About these data: all values are estimated by a machine-learned model of the named method and are neither calculated nor measured. Some random noise has been added.

The ML-HSE06 data give the neutral-pair binding energy for the 1NN complex of Sb on the O sublattice with a vacant O site in tetragonal SrTiO3 as 2.88 eV.
Estimated defect-pair binding energy (all species neutral, positive for attraction) for interstitial Ag adjacent to the Ta-on-Ge substitution in SiGe, ordered as zinc blende (the real alloy is random) (ML-HSE06): 0.68 eV.
ML-r2SCAN | an extra O atom between lattice sites located at the Si(001)/amorphous Al2Ti2O7 boundary (remark: an idealized interface; a learned potential made the glass) | minimum segregation energy (interface minus semiconductor interior, at the most favourable site) | -1.18 eV
For reference, the ML-HSE06 association energy (energy released on pairing, with all species neutral) for the Au interstitial paired with Sn on the Si sublattice at nearest-neighbour distance in Si2N2O (Cmc21) is about 0.6 eV.
Density functional theory with ML-r2SCAN+rVV10 puts the interfacial work of separation for the CuAu(101)-on-rock salt-type TaN(110) interface carrying 8.6e14 atoms/cm² of F (remark: this method has passed no lab check, and failed one on pairs that react) at 0.48 J/m2.
If ML-r2SCAN is used for substitutional S on the Si site at the Ta2C/Si(001) interface (remark: an idealized interface), the resulting bulk-to-interface transfer energy (dopant energy at the best interface site minus that in the semiconductor) is -3.2 eV.
For the Ni(001)/Ga2O3(010) (β-gallia structure) interface with H at a coverage of 0.32 ML (remark: not checked against measurements), the work of separation (relaxed separated slabs minus the joined interface, per unit area, with the impurity on its preferred side) expected from ML-r2SCAN is about 1.69 J/m2.
ML-HSE06 | a complex of an adsorbed Mn atom and Co occupying one Mo site at nearest-neighbour separation in monolayer MoSe2 | binding energy (separated minus paired, all defects neutral) | about 2.96 eV
With the ML-r2SCAN functional, the work of separation for the interface between Pb(111) and ruthenium diboride-type RuB2(110) containing Cl at 1/3 monolayer coverage (remark: not checked against measurements) works out to 0.5 J/m².
The entry for a layer of Au(001) on a substrate of rutile-type IrO2(101) with 11.2 atoms of F per square nanometre sandwiched between them (remark: not checked against measurements) records the ML-r2SCAN relaxed work of adhesion as 1.8 J/m².
Here the segregation energy for one N atom in an interstitial position at the junction of amorphous La0.9Ga0.1O1.5 and SiGe(001) (remark: an idealized interface; a learned potential made the glass) is given by ML-r2SCAN as -1.77 eV.
The ML-r2SCAN result for the work of separation after relaxation of the Ir(001)/bixbyite-type Y2O3(110) junction incorporating 5.1e14 atoms/cm² of Zr (remark: not checked against measurements) is 2.4 J/m².
In ML-r2SCAN+rVV10, the work of separation (relaxed, with the impurity staying on whichever surface gives the lower energy) associated with Ti(0001)/VSi-ended A15-type V3Si(001) with 1.8 Al atoms per square nanometre between film and substrate (remark: this method has passed no lab check, and failed one on pairs that react) is 4.4 J/m2.
ML-r2SCAN puts the segregation energy per dopant atom for interstitial S located at the Si(001)/amorphous Al2O3 boundary (remark: an idealized interface; a learned potential made the glass) at -1.7 eV.
In this work, the work of separation after relaxation for Pd(001) bonded to ZrO2(101) (tetragonal zirconia structure) with an amount of B equivalent to 1 ML in between (remark: not checked against measurements) at the ML-r2SCAN level is 1.1 J/m².
Using ML-HSE06, we find that the defect-defect binding energy for a pair of adjacent defects in BN (F-43m) comprising Fe at an interstitial site and the F-on-N substitution (remark: all defects neutral) is about 2.73 eV.
